Values estimated by a neural network (not calculations).

According to ML-r2SCAN meta-GGA, SrCuBiSe$_{3}$ [P2$_{1}$/m] has an estimated logarithmic volume derivative of the minimum direct bandgap of -3.72 eV.

According to ML-r2SCAN+rVV10, RbGaCl$_{4}$ [Pnna] has an estimated logarithmic volume derivative of the minimum direct bandgap of -0.38 eV.